ML-r2SCAN meta-GGA predicts that the MgLa–BeTe(001) interface has an interface energy of -1.40 J/m².

ML-r2SCAN meta-GGA gives the HfNi₂Ga–AlGaN₂(0001̄) interface an interface energy of 0.52 J/m².

ML-r2SCAN meta-GGA predicts that the ZrVSi–ZnO(0001) interface has an interface energy of -2.84 J/m².

ML-r2SCAN meta-GGA predicts that the GdSi–GaP(001) interface has an interface energy of -0.43 J/m².